Estimates only: a machine-learned model predicted what each named method would give, and no value below is a calculation or measurement. Some random noise has been added.

If you need the interface segregation energy (lowest-energy interface site minus semiconductor bulk site) for the Pd_i defect at the Si(110) face beneath a layer of Mo3Ge (remark: an idealized interface), ML-estimated r2SCAN gives -2.2 eV.
For the segregation energy (energy change on moving the dopant from inside the semiconductor to its most stable interface site) of the LaSi/SiGe(001) interface with a substitutional Sb atom (remark: an idealized interface), ML-estimated r2SCAN yields -1.30 eV.
The segregation energy (minimum dopant energy over interface sites minus its energy within the semiconductor) for Sb on Si(001) with the S_Si substitutional defect at the interface (remark: an idealized interface), according to ML-estimated r2SCAN, is -2.2 eV.
Property: dopant segregation energy (positive if the dopant prefers the semiconductor interior to every interface site); system: a substitutional Ge atom at the buried interface of Ti3Pt5-covered Si(111) (remark: an idealized interface); ML-estimated r2SCAN value: about -0.15 eV.
If ML-estimated r2SCAN is used for Al at a site normally held by Si at the plane of contact between PtGa2 and Si(111) (remark: an idealized interface), the resulting interface segregation energy (referenced to the dopant inside the semiconductor, negative if the best interface site attracts it) is about -2.4 eV.
The entry for the Li interstitial sitting between the Er5Si3 film and the SiGe(001) surface (remark: an idealized interface) records the ML-estimated r2SCAN interfacial segregation energy as -0.7 eV.
The ML-estimated r2SCAN segregation energy (negative when the best interface site is more stable than a site inside the semiconductor) for interstitial Na at the interface of Ti2Pd3 on SiGe(001) (remark: an idealized interface) is -1.00 eV.
Modelling the S_Si substitutional defect at the interface between Sc (hcp) and SiGe(110) (remark: an idealized interface) with ML-estimated r2SCAN, one finds that the segregation energy per dopant atom is about -3.7 eV.
In the case of substitutional Te on the Si site at the interface of Si(001) with an overlayer of Hf3Ge2 (remark: an idealized interface), the interface segregation energy (lowest-energy interface site minus semiconductor bulk site) from ML-estimated r2SCAN is -1.5 eV.
The predicted interface segregation energy (referenced to the dopant inside the semiconductor, negative if the best interface site attracts it) for one Mo atom in an interstitial position at an interface site in the Eu/Si(001) stack (remark: an idealized interface), using ML-estimated r2SCAN, is -5.5 eV.
ML-estimated r2SCAN predicts the interface segregation energy (referenced to the dopant inside the semiconductor, negative if the best interface site attracts it) for a substitutional Zn atom placed at the amorphous Ti0.8B0.2O1.63N0.18-on-SiGe(001) interface (remark: an idealized interface; a learned potential made the glass) to be about 0.0 eV.
Our ML-estimated r2SCAN estimate of the dopant segregation energy (positive if the dopant prefers the semiconductor interior to every interface site) for one Na atom in an interstitial position at the Si(001) face beneath a layer of amorphous HfTiO4 (remark: an idealized interface; a learned potential made the glass) is -3.8 eV.
ML-estimated r2SCAN puts the interface segregation energy (lowest-energy interface site minus semiconductor bulk site) for the V/Si(110) interface with C substituting for Si (remark: an idealized interface) at about -1.72 eV.
